README: all listed values are machine-learned estimates of what the stated method would give and should not be cited as calculations or measurements. Some random noise has been added.

In ML-predicted HSE06, the association energy (energy released on pairing, with all species neutral) associated with substitutional Sb on the Te site and an adsorbed vanadium atom on neighbouring sites in monolayer MoTe2 is 1.6 eV.
Density functional theory with ML-predicted HSE06 puts the binding energy for substitutional Si on the Se site and the Ni_Zn substitutional defect on neighbouring sites in zinc-blende ZnSe (remark: all defects neutral) at 2.55 eV.
Note that the ML-predicted HSE06 pairing energy (isolated neutral defects minus neutral pair, positive if bound) for the O monovacancy and substitutional Ba on the Ge site side by side in GeO2 (P3121) is about 5.70 eV.
System: the nearest-neighbour pair of Na at a site normally held by B and one C atom in place of a host N atom in BN (P63/mmc) (remark: all defects neutral); functional: ML-predicted HSE06; defect-defect binding energy: about 1.4 eV.
ML-predicted HSE06 complex binding energy (sum of the two neutral formation energies minus that of the neutral pair) for Hf at an interstitial site adjacent to a single Ag interstitial in crystalline InGaZnO4, with Ga and Zn ordered in rows: -0.4 eV.
